Machine-learning estimates for real and hypothetical materials:

R-3m RbLuS2(10-11) on Fm-3m MgO(100) | ML-r2SCAN+rVV10 with HSE06 band edges | hole barrier from RbLuS$_{2}$ into MgO: 0.62 eV
a-Ta$_{0.51}$B$_{0.3}$H$_{0.19}$ (mass density 2.288 g cm⁻³) | ML-r2SCAN meta-GGA (remark: a learned potential made the glass) | static dielectric constant: 16.7